{"compound": "Sb3PdPt2Ga3", "space_group": "P-62m", "method": "ML-r²SCAN", "formation energy [eV/atom]": -0.39}
{"compound": "NbRe on an amorphous HfO2 substrate", "method": "ML-r²SCAN", "remark": "a learned potential made the glass", "work of separation W_sep without relaxation [J/m^2]": 3.08}
{"compound": "Nb3Sn4SbO16", "space_group": "I4/m", "method": "ML-r²SCAN", "mh [m0]": 2.13}
{"compound": "amorphous P22.1Ga9O68.8", "method": "ML-r²SCAN", "remark": "a learned potential made the glass", "total dielectric constant (electronic + ionic)": 5.35}
{"compound": "Y3RhAu", "space_group": "P21/c, #14", "method": "ML-r²SCAN", "estimated energy gap [eV]": 0.00}
{"compound": "CuAu(101)/TiB(210)", "method": "ML-r²SCAN+rVV10", "remark": "this method failed a lab check", "W_sep [J/m^2]": 3.23}
{"compound": "Pm2O2Se(0001) [P-3m1] covered by LuMg(110) [Pm-3m]", "method": "ML-r²SCAN+rVV10 with HSE06 band edges", "remark": "this method failed a lab check; 4f levels left out", "barrier height ΦBn [eV]": 0.43}
{"compound": "ScMnP3", "space_group": "Cmcm", "system": "(010) surface", "method": "ML-r²SCAN", "E_vac − EF [eV]": 4.86}
{"compound": "Zn3Al2Si3O12", "space_group": "Ia-3d, #230", "method": "ML-r²SCAN, averaged at 300 K, over all directions", "average effective mass of holes [m0]": 6.6}
{"compound": "Nb(110) on Ta-ended TaN(0001) (tungsten carbide structure)", "method": "ML-r²SCAN+rVV10", "remark": "this method failed a lab check", "W_sep [J/m^2]": 5.30}
{"compound": "C19H11Br2NO", "space_group": "P-1, #2", "method": "ML-r²SCAN+rVV10", "estimated energy gap [eV]": 2.31}
{"compound": "Au(001)/LaOBr(001)", "method": "ML-r²SCAN+rVV10 with HSE06 band edges", "barrier height ΦBn [eV]": 1.94}
{"compound": "Fm-3m NaCl(100) on Pm-3m CsAu(110)", "method": "ML-r²SCAN+rVV10", "remark": "this method failed a lab check", "W_sep [J/m^2]": 0.29}
{"compound": "In2(TiN2)3", "space_group": "R-3c, #167", "method": "ML-r²SCAN+rVV10", "shear modulus [GPa]": 101}
{"compound": "niobia (Nb2O5)", "space_group": "Cc, #9", "method": "ML-r²SCAN+rVV10", "estimated energy gap [eV]": 2.81}
{"compound": "K3P(10-10) [P63/mmc] deposited on LaGaO3(100) [Pnma]", "method": "ML-r²SCAN+rVV10", "remark": "this method failed a lab check", "W_sep [J/m^2]": 0.65}
{"compound": "Pt2BiSe6", "space_group": "P-31m, #162", "method": "ML-r²SCAN+rVV10", "estimated energy gap [eV]": 0.00}
{"compound": "La3P2", "space_group": "P-3m1", "method": "ML-r²SCAN+rVV10", "plasma frequency [eV]": 2.26}
{"compound": "V(110) on Hf-ended SrHfO3(010) (orthorhombic perovskite structure)", "method": "ML-r²SCAN+rVV10 with HSE06 band edges", "barrier height ΦBn [eV]": 1.66}
{"compound": "amorphous Si97Sc3 oxynitride with 12% N", "method": "ML-r²SCAN", "remark": "a learned potential made the glass", "formation energy per atom [eV/atom]": -2.66}
{"compound": "Ca16PtS15", "space_group": "Im-3m", "system": "(110) surface", "method": "ML-r²SCAN", "surface energy γ [J/m^2]": 0.71}
{"compound": "CoAl(110)/SrF2(111)", "method": "ML-r²SCAN+rVV10", "remark": "this method failed a lab check", "W_sep [J/m^2]": 0.45}
{"compound": "amorphous AsSbTe (atomic ratio As:Sb:Te = 24:16:60)", "method": "ML-r²SCAN+D3", "remark": "a learned potential made the glass", "estimated energy gap excluding band tails [eV]": 0.95}
{"compound": "NaMgCdGaS4 (10-11)", "space_group": "R32, #155", "method": "ML-r²SCAN+rVV10", "ionization potential [eV]": 5.52}
{"compound": "Sr2TaN3 (001)", "space_group": "C2/c, #15", "system": "from the bulk band edges", "method": "ML-HSE06", "ionization potential [eV]": 4.88}
{"compound": "KCdSb", "space_group": "P63/mmc", "system": "(11-23) surface", "method": "ML-r²SCAN", "surface energy γ [J/m^2]": 0.38}
{"compound": "LiF(100) [Fm-3m]/ZnTe(110) [F-43m]", "method": "ML-r²SCAN+rVV10 with HSE06 band edges", "VBM of LiF relative to ZnTe [eV]": -4.34}
{"compound": "ScF3(110) [Pm-3m] covered by Ti(0001) [P63/mmc]", "method": "ML-r²SCAN+rVV10 with HSE06 band edges", "remark": "this method failed a lab check", "barrier height ΦBn [eV]": 1.78}
{"compound": "SnS monolayer/In(101) interface", "method": "ML-r²SCAN+rVV10", "ideal work of separation (unrelaxed) [J/m^2]": 0.50}
{"compound": "Pd4CuAs2", "space_group": "P-43m, #215", "method": "ML-r²SCAN", "bulk resistivity at room temperature [uOhm cm]": 45.7}
{"compound": "Sr7ZnCd2O10", "space_group": "Cm, #8", "method": "ML-HSE06", "estimated energy gap [eV]": 3.18}
{"compound": "YIr/InGaAs2(001) interface", "method": "ML-r²SCAN", "interfacial energy [J/m^2]": -0.35}